{"compound": "(10-1)-oriented monoclinic ScGaAl2O6 surface", "space_group": "C2/c", "method": "ML-DFT (r2SCAN)", "ionization potential [eV]": 7.4}
{"compound": "(110)-oriented tetragonal Mg4ZnS5 surface", "space_group": "I4/m", "method": "ML-r2SCAN+rVV10", "ionization potential [eV]": 5.7}
{"compound": "triclinic (C4O4N2)(C2I2)", "space_group": "P-1", "system": "(1-10) slab", "method": "ML-r2SCAN+rVV10", "ionization potential [eV]": 6.3}
{"compound": "(10-14)-oriented rhombohedral Ba2PbO3 surface", "space_group": "R-3m", "method": "ML-DFT (r2SCAN)", "ionization potential [eV]": 3.6}
{"compound": "(001)-oriented orthorhombic Ba6SrCdF16 surface", "space_group": "Cmme", "method": "ML-r2SCAN+rVV10", "ionization potential [eV]": 7.0}
{"compound": "(111)-oriented orthorhombic LiTlSe3 surface", "space_group": "Cmc21", "method": "ML-r2SCAN+rVV10", "ionization potential [eV]": 4.8}
{"compound": "CdSe", "space_group": "P63mc", "system": "(11-20) surface", "method": "ML-DFT (r2SCAN)", "ionization potential [eV]": 6.0}
{"compound": "(001)-oriented triclinic C22H24Er2O16 surface", "space_group": "P-1", "method": "ML-r2SCAN+rVV10", "remark": "4f levels left out", "ionization potential [eV]": 6.2}
{"compound": "(110)-oriented tetragonal PdHf2O6 surface", "space_group": "P42/mnm", "method": "ML-DFT (r2SCAN)", "ionization potential [eV]": 7.0}
{"compound": "triclinic zinc hexafluoroantimonate (ZnSb2F12)", "space_group": "P-1", "system": "(110) slab", "method": "ML-r2SCAN+rVV10", "ionization potential [eV]": 10.3}
{"compound": "(100)-oriented monoclinic TlBi2In3S9 surface", "space_group": "C2/c", "method": "ML-r2SCAN+rVV10", "ionization potential [eV]": 6.2}
{"compound": "(112)-oriented tetragonal Cs6Cd3SbAs3 surface", "space_group": "P4/nmm", "method": "ML-r2SCAN+rVV10", "ionization potential [eV]": 2.0}